1. a-As11Ge31Te58: an ML model of a learned potential ρ 5.25 g/cm^3
2. a-Ga8Ge15Sb26Se6Te45: an ML model of a learned potential ρ 5.66 g/cm^3